## PdClF$_{3}$ (space group P1, #1)
ML-r2SCAN+rVV10 results
formation energy from the elements: -1.22 eV/atom